Surrogate-model predictions

Within surrogate r2SCAN+rVV10, the LaInO<sub>3</sub>(010)/Ba(110) interface (remark: this method failed a lab check: a work of adhesion's change between two substrates) is found to have an interfacial cleavage energy of 3 J/m².
TaC(100)/CdTe(100) was studied in surrogate r2SCAN+rVV10 (remark: this method failed a lab check: work of separation), where its work of separation (WoS) equals 0.9 J/m².
Within surrogate r2SCAN+rVV10, ScB<sub>2</sub>(0001)/Pr<sub>2</sub>O<sub>2</sub>Te(103) (remark: this method failed a lab check: work of separation) is found to have a work of separation (WoS) of 2 J/m².
Cu(001) on Ti-ended Ti3SiC2(0001) (312 MAX structure) was studied in surrogate r2SCAN+rVV10 (remark: this method has passed no lab check, and failed one on pairs that react), where its interfacial cleavage energy equals 4.3 J/m².
IrO<sub>2</sub>(100)/AgAlTe<sub>2</sub>(110) was studied in surrogate r2SCAN+rVV10 (remark: this method failed a lab check: work of separation), where its work of separation (WoS) equals 1.6 J/m².
Pnma Co2Si(001) on Pm-3n V3Sn(100) was studied in surrogate r2SCAN+rVV10, where its work of separation (WoS) equals 4.5 J/m².
Within surrogate r2SCAN+rVV10, IrO<sub>2</sub>(100)/KCl(100) (remark: this method failed a lab check: work of separation) is found to have a work of separation (WoS) of 0.5 J/m².
Within surrogate r2SCAN+rVV10, I-4 Ni3P(110) on I4/mcm Hf2Si(211) is found to have a work of separation (WoS) of 3.6 J/m².
Within surrogate r2SCAN+rVV10, MoC(11-20)/Ba<sub>2</sub>PbO<sub>4</sub>(110) (remark: this method failed a lab check: work of separation) is found to have a work of separation (WoS) of 2.9 J/m².
P4/mmm PdHg(101) on P4/nmm Ba2OTe(001) was studied in surrogate r2SCAN+rVV10 (remark: this method failed a lab check: work of separation), where its work of separation (WoS) equals 0.7 J/m².
the diamond-type C(001)/Na(110) interface was studied in surrogate r2SCAN+rVV10 (remark: this method failed its lab check), where its interfacial cleavage energy equals 1.2 J/m².
ScGe(001)/La<sub>2</sub>O<sub>2</sub>S(0001) was studied in surrogate r2SCAN+rVV10 (remark: this method failed a lab check: work of separation), where its work of separation (WoS) equals 1.3 J/m².
TaO<sub>2</sub>(101)/LiNbO<sub>2</sub>(0001) was studied in surrogate r2SCAN+rVV10 (remark: this method failed a lab check: work of separation), where its work of separation (WoS) equals 0.9 J/m².
Fm-3m TaN(100) on P63/mmc AuSn(10-11) was studied in surrogate r2SCAN+rVV10, where its work of separation (WoS) equals 1.8 J/m².
the Sn-terminated Ti<sub>2</sub>SnC(0001)/Cr(110) interface was studied in surrogate r2SCAN+rVV10 (remark: this method has passed no lab check, and failed one on pairs that react), where its interfacial cleavage energy equals 3.1 J/m².
Pd<sub>4</sub>S(001)/SrMoO<sub>4</sub>(112) was studied in surrogate r2SCAN+rVV10 (remark: this method failed a lab check: work of separation), where its work of separation (WoS) equals 1 J/m².